Machine-learning estimates, not calculations

With estimated HSE06, we obtain for the As_Al–Sn_Al pair in w-AlN (remark: shallow levels aren't counted) a (−2/−1) double acceptor level above the valence band of 5.29 eV.

Calculations on the Be_Si–S_Si pair in diamond cubic Si (Fd-3m, cubic) with ML-HSE06 yield an E_b (neutral pair from neutral constituents, energy cost of separating the pair) of 3.64 eV.

With ML-estimated HSE06, we obtain for diffusion of interstitial N in zincblende GaP (q = 0) a migration barrier of 1.44 eV.

With estimated HSE06, we obtain for Al on Ge's site next to Zn on Ge's site in diamond-cubic Ge (Fd-3m) (remark: shallow levels aren't counted) a (−2/−1) double acceptor level above the valence band of 0.28 eV.

With estimated r²SCAN, we obtain for diffusion of interstitial Mg in monoclinic ZrO2 (q = 0) a migration barrier of 2.16 eV.

With surrogate HSE06, we obtain for the V_Ga–V_Ga pair in wurtzite GaN an E_b (neutral pair from neutral constituents, energy cost of separating the pair) of 1.22 eV.

Calculations on Zr on Hf's site next to interstitial Mn in monoclinic HfO2 (P21/c) with ML-predicted HSE06 yield an E_b (Zr_Hf[0] + Mn_i[+2] → (Zr_Hf–Mn_i)[+2], energy cost of separating the pair) of 0.07 eV.

With ML-estimated r²SCAN, we obtain for diffusion of interstitial Cu in rocksalt MgO (q = +2) a migration barrier of 0.78 eV.

Calculations on the Co_i–Ni_i pair in zincblende InP (F-43m, cubic) with surrogate HSE06 yield an E_b (Fermi energy at the conduction band edge, energy cost of separating the pair) of 0.21 eV.

With ML-HSE06, we obtain for Ca on Si's site next to Na on Si's site in α-quartz SiO2 (P3221) an E_b (neutral pair from neutral constituents, energy cost of separating the pair) of 1.76 eV.

Calculations on the W_Si–H_i pair in 4H-SiC with estimated HSE06 (remark: shallow levels aren't counted) yield a (−1/0) acceptor level above the valence band of 2.54 eV.

With surrogate HSE06, we obtain for the C_Ge–Si_Ge pair in argutite (GeO2) an E_b (neutral pair from neutral constituents, energy cost of separating the pair) of 0.22 eV.

Calculations on diffusion of interstitial Nb in zincblende BAs (q = 0) with ML-HSE06 yield a migration barrier of 2.69 eV.

Calculations on diffusion of the N_As-V_As complex in zincblende AlAs (q = -3) with ML-predicted HSE06 yield a migration barrier of 2.74 eV.

Calculations on the Ti_Zr–Cu_i pair in monoclinic HfZrO4 (Pc, monoclinic) (atomically ordered alloy) with surrogate HSE06 yield an E_b (Ti_Zr[−1] + Cu_i[0] → (Ti_Zr–Cu_i)[−1], energy cost of separating the pair) of 0.73 eV.

Calculations on diffusion of interstitial Pd in zircon-type ZrSiO4 (q = +1) with surrogate HSE06 yield a migration barrier of 0.43 eV.

With ML-estimated r²SCAN, we obtain for diffusion of interstitial Ta in hexagonal La2O3 (q = +4) a migration barrier of 1.87 eV.

With estimated r²SCAN, we obtain for diffusion of interstitial S in wurtzite BeO (q = 0) a migration barrier of 1.51 eV.

Calculations on the Mn_Sc–Zr_Sc pair in C-type Sc2O3 with surrogate HSE06 yield an E_b (Mn_Sc[−2] + Zr_Sc[+1] → (Mn_Sc–Zr_Sc)[−1], energy cost of separating the pair) of 0.82 eV.

Calculations on the Zn_Ga–C_i pair in zincblende GaAs (F-43m, cubic) with surrogate HSE06 yield an E_b (neutral pair from neutral constituents, energy cost of separating the pair) of 0.92 eV.

Calculations on the Cl_S–Na_i pair in zincblende ZnS with ML-predicted HSE06 yield an E_b (neutral pair from neutral constituents, energy cost of separating the pair) of -0.05 eV.

With ML-predicted HSE06, we obtain for the O_N–Ni_i pair in cubic BN (F-43m, cubic) an E_b (O_N[+1] + Ni_i[+1] → (O_N–Ni_i)[+2], energy cost of separating the pair) of -1.22 eV.

With ML-HSE06, we obtain for the C_O–Y_Sn pair in α-SnO an E_b (C_O[0] + Y_Sn[+1] + h⁺ → (C_O–Y_Sn)[+2], energy cost of separating the pair) of 0.13 eV.

With estimated HSE06, we obtain for a vacancy of O next to interstitial C in HfSiO4 (I41/amd) an E_b (neutral pair from neutral constituents, energy cost of separating the pair) of 2.74 eV.

With estimated HSE06, we obtain for the Na_Sn–Zr_Sn pair in rutile SnO2 (P42/mnm, tetragonal) an E_b (Na_Sn[+1] + Zr_Sn[+1] → (Na_Sn–Zr_Sn)[+2], energy cost of separating the pair) of 0.72 eV.

Calculations on the Si_Te–H_i pair in cubic CdTe with surrogate HSE06 yield an E_b (neutral pair from neutral constituents, energy cost of separating the pair) of 1.6 eV.

With ML-HSE06, we obtain for the Ba_Ga–Nb_In pair in CuAu-I ordered InGaAs2 (P-4m2, tetragonal) (atomically ordered alloy) an E_b (Ba_Ga[−1] + Nb_In[+2] → (Ba_Ga–Nb_In)[+1], energy cost of separating the pair) of 0.71 eV.

Calculations on Mn on Ga's site next to Na on Ga's site in zinc-blende GaSb (F-43m) with ML-predicted HSE06 (remark: shallow levels aren't counted) yield a (−2/−1) double acceptor level above the valence band of 0.23 eV.

With ML-predicted HSE06, we obtain for the Na_Zn–Zn_Ga pair in monoclinic InGaZnO4 (P2/m, monoclinic) (atomically ordered alloy) (remark: shallow levels aren't counted) a (−2/−1) double acceptor level above the valence band of 1.16 eV.

Calculations on Ga on C's site next to P on C's site in C (Fd-3m) with ML-predicted HSE06 yield an E_b (Fermi energy at the conduction band edge, energy cost of separating the pair) of -0.83 eV.

Calculations on the Si_N–Sn_Si pair in beta-Si3N4 (P63/m, hexagonal) with ML-predicted HSE06 (remark: shallow levels aren't counted) yield a (−1/+1) transition level above the valence band of 2.62 eV.

Calculations on Al migration by the interstitial mechanism in SiGe (F-43m) (ordered zinc-blende, charge -1) with estimated r²SCAN yield a migration barrier of 1.05 eV.